Estimates for ideal, clean interfaces

At the estimated r²SCAN+rVV10 level, Ta3Al2C(110) (P4132) deposited on BaZrO3(110) (Pm-3m) (remark: this method failed a lab check: work of separation) shows a work of separation per unit area of 1.92 J m⁻².

According to estimated r²SCAN+rVV10, CuZn(110)/Ta-terminated Ta2N(0001) (ε-Fe2N type) (remark: this method has passed no lab check, and failed one on pairs that react) has an interface separation energy of 4.18 J m⁻².

At the estimated r²SCAN+rVV10 level, NdTe(100) (Fm-3m) deposited on Cu15Si4(100) (I-43d) shows a work of separation per unit area of 1.66 J m⁻².

According to estimated r²SCAN+rVV10, TaN(10-11) (P-6m2) deposited on TaRu(110) (P4/mmm) has a work of separation per unit area of 4.85 J m⁻².

At the estimated r²SCAN+rVV10 level, Ti3Al(0001) (P63/mmc) deposited on TaRu(101) (P4/mmm) shows a work of separation per unit area of 4.45 J m⁻².

According to estimated r²SCAN+rVV10, Ti5Si3(0001) (P63/mcm) deposited on As(0001) (R-3m) has a work of separation per unit area of 2.33 J m⁻².

At the estimated r²SCAN+rVV10 level, LiPd(10-10) (P-6m2) deposited on Zr3O(10-11) (R-3c) shows a work of separation per unit area of 3.14 J m⁻².

At the estimated r²SCAN+rVV10 level, TaSe3(10-2) (P21/m) deposited on Mo3Ga(100) (Pm-3n) shows a work of separation per unit area of 2.24 J m⁻².

At the estimated r²SCAN+rVV10 level, Pm-3m Ti3InN(111) on Fm-3m Ba2MgWO6(111) (remark: this method failed a lab check: work of separation) shows a work of separation per unit area of 1.75 J m⁻².

At the estimated r²SCAN+rVV10 level, HgF2(111) (Fm-3m) deposited on RbLuSe2(0001) (R-3m) shows a work of separation per unit area of 0.8 J m⁻².

According to estimated r²SCAN+rVV10, Pt3Ge(101) (I4/mcm) deposited on SrTl(110) (Pm-3m) has a work of separation per unit area of 2.51 J m⁻².

According to estimated r²SCAN+rVV10, IrO2(100) (P42/mnm) deposited on YBO3(100) (Cmcm) (remark: this method failed a lab check: work of separation) has a work of separation per unit area of 1.59 J m⁻².

According to estimated r²SCAN+rVV10, TaS2(0001) (P63/mmc) deposited on MgTiO3(0001) (R-3) (remark: this method failed a lab check: work of separation) has a work of separation per unit area of 0.55 J m⁻².

According to estimated r²SCAN+rVV10, TiAl(001) (P4/mmm) deposited on Ge(100) (Fd-3m) (remark: this method failed a lab check: work of separation) has a work of separation per unit area of 4.04 J m⁻².

According to estimated r²SCAN+rVV10, Sr4As2O(001) (I4/mmm) deposited on BaTiF6(11-20) (R-3m) has a work of separation per unit area of 0.48 J m⁻².

According to estimated r²SCAN+rVV10, Ti5Si4(100) (P41212) deposited on Nb2B3(010) (Cmcm) has a work of separation per unit area of 3.98 J m⁻².

At the estimated r²SCAN+rVV10 level, YAlO3(110) (Pnma) deposited on InF3(0001) (R-3c) shows a work of separation per unit area of 1.45 J m⁻².

At the estimated r²SCAN+rVV10 level, Pm-3m SmRh(110) on Fm-3m CeO2(110) (remark: this method failed a lab check: work of separation) shows a work of separation per unit area of 2.24 J m⁻².

According to estimated r²SCAN+rVV10, AuZn(100) (Pm-3m) deposited on Ga2S3(010) (Cc) (remark: this method failed a lab check: work of separation) has a work of separation per unit area of 1.02 J m⁻².

According to estimated r²SCAN+rVV10, Fm-3m Co(110) on I4/mmm Y2BiO2(101) has a work of separation per unit area of 1.65 J m⁻².

According to estimated r²SCAN+rVV10, Fm-3m Cu(100) on I41md TaAs(101) has a work of separation per unit area of 2.84 J m⁻².

At the estimated r²SCAN+rVV10 level, ZrB12(110) (Fm-3m) deposited on Fe2B(001) (I4/mcm) shows a work of separation per unit area of 4.73 J m⁻².

According to estimated r²SCAN+rVV10, YGa2(10-11) (P6/mmm) deposited on Zr3Te(101) (I-4) has a work of separation per unit area of 2.3 J m⁻².

At the estimated r²SCAN+rVV10 level, Fe(100) (Im-3m) deposited on Al(110) (Fm-3m) shows a work of separation per unit area of 4.61 J m⁻².